Surrogate-model predictions

We ran estimated HSE06 on the W-Fe pair (W(Hf)–Fe(i)) in monoclinic HfO2 and found that its binding energy (positive if they attract) (W_Hf(+2) + Fe_i(+2) → W_Hf–Fe_i(+4)) is -0.59 eV.
When Mo on Ga's site next to P on N's site in wurtzite GaN (space group P63mc) is calculated with ML-HSE06 (remark: shallow levels aren't counted), the transition level above valence band (+2/+1) is 1.5 eV.